Estimated by a model fitted to DFT

Fm-3m NbN(100) on Pm-3m YB6(110) by ML-predicted r2SCAN+rVV10 -> work of separation 2.1 J m-2
P42/mnm MgF2 (110) with an Immm Na2PtO2 (010) overlayer by ML-predicted r2SCAN+rVV10 -> work of separation 0.7 J m-2
Fm-3m Ir2P (110) with a Pnma ZrGe (001) overlayer by ML-predicted r2SCAN+rVV10 -> work of separation 3.2 J m-2
Pnma NaMgF3 (001) with a Fm-3m Yb (110) overlayer by ML-predicted r2SCAN+rVV10 (remark: this method failed a lab check: work of separation) -> work of separation 0.7 J m-2
Fd-3m LaPt2 (111) with an Im-3m Nb (110) overlayer by ML-predicted r2SCAN+rVV10 -> work of separation 3.2 J m-2
Ni2Si (101)/Au (111) interface by ML-predicted r2SCAN+rVV10 (remark: this method has passed no lab check, and failed one on pairs that react) -> work of separation 2.7 J m-2
Cmcm YGe3(010) on P63/mmc Ru(10-10) by ML-predicted r2SCAN+rVV10 -> work of separation 4.7 J m-2
TiSi (110)/CuZn (110) interface by ML-predicted r2SCAN+rVV10 (remark: this method has passed no lab check, and failed one on pairs that react) -> work of separation 2.5 J m-2
R-3 CaPdF6 (01-12) with a P63/mmc InGaO3 (0001) overlayer by ML-predicted r2SCAN+rVV10 -> work of separation 0.8 J m-2
I4/mcm Cr5B3 (112) with a Fddd TiGe2 (111) overlayer by ML-predicted r2SCAN+rVV10 -> work of separation 4.1 J m-2
P-3m1 SiTe2 (0001) with a R-3m LiPb (11-20) overlayer by ML-predicted r2SCAN+rVV10 -> work of separation 0.8 J m-2
Fd-3m Ge (111) with an I4/mmm Bi2O2Se (112) overlayer by ML-predicted r2SCAN+rVV10 -> work of separation 1 J m-2